Formula, Method, Remark, φ_Bn [eV]
NiSi2(111) contact to 1L-h-BN, ML-r2SCAN+rVV10 with HSE06 band edges, this method failed a lab check, 3.20
NiSi2(110) contact to 1L-PdS2, ML-r2SCAN+rVV10 with HSE06 band edges, this method failed a lab check, 0.68
monolayer α-In2Se3 (tetrahedral In down) on TiC(100), ML-r2SCAN+rVV10 with HSE06 band edges, this method failed a lab check, 0.55
CoSi2(111) contact to 1L-WSi2N4, ML-r2SCAN+rVV10 with HSE06 band edges, this method failed a lab check, 1.93
ZrSiTe contact to 1L-MoS2, ML-r2SCAN+rVV10 with HSE06 band edges, this method failed a lab check, 0.81
1T-TaSe2 contact to 1L-BiOCl, ML-r2SCAN+rVV10 with HSE06 band edges, this method failed a lab check, 0.37
Mg(0001) contact to 1L-PdSe2, ML-r2SCAN+rVV10 with HSE06 band edges, this method failed a lab check, 0.91
monolayer BiOCl on Ta2Se, ML-r2SCAN+rVV10 with HSE06 band edges, this method failed a lab check, -0.29
Zr(10-10) contact to 1L-GaS, ML-r2SCAN+rVV10 with HSE06 band edges, this method failed a lab check, 1.74
Sn(100) contact to 1L-arsenene, ML-r2SCAN+rVV10 with HSE06 band edges, this method failed a lab check, 0.70
CuZn(110) contact to 1L-SnSe, ML-r2SCAN+rVV10 with HSE06 band edges, this method failed a lab check, 0.76
monolayer ZrNCl on Pb(110), ML-r2SCAN+rVV10 with HSE06 band edges, this method failed a lab check, 0.13
monolayer WSi2N4 on RuO2(110), ML-r2SCAN+rVV10 with HSE06 band edges, this method failed a lab check, 2.06
Al(110) contact to 1L-BiOBr, ML-r2SCAN+rVV10 with HSE06 band edges, this method failed a lab check, -0.51
Cu(111) contact to 1L-ZrS3, ML-r2SCAN+rVV10 with HSE06 band edges, this method failed a lab check, 0.15
Ru(0001) contact to 1L-WS2, ML-r2SCAN+rVV10 with HSE06 band edges, this method failed a lab check, 0.78
TiN(110) contact to 1L-SnSe2, ML-r2SCAN+rVV10 with HSE06 band edges, this method failed a lab check, 0.12
Ti2CCl2 contact to 1L-GaSe, ML-r2SCAN+rVV10 with HSE06 band edges, this method failed a lab check, 1.36
As(01-12) contact to 1L-PtS2, ML-r2SCAN+rVV10 with HSE06 band edges, this method failed a lab check, 0.59
monolayer PtSe2 on AuIn2(111), ML-r2SCAN+rVV10 with HSE06 band edges, this method failed a lab check, 0.75
Sn(101) contact to 1L-SnSe, ML-r2SCAN+rVV10 with HSE06 band edges, this method failed a lab check, 0.74
Sb(01-12) contact to 1L-MoSi2N4, ML-r2SCAN+rVV10 with HSE06 band edges, this method failed a lab check, 0.47
RuAl(110) contact to 1L-MoSSe (S side down), ML-r2SCAN+rVV10 with HSE06 band edges, this method failed a lab check, 0.67
Ti3C2Cl2 contact to 1L-α-In2Se3 (tetrahedral In down), ML-r2SCAN+rVV10 with HSE06 band edges, this method failed a lab check, 0.59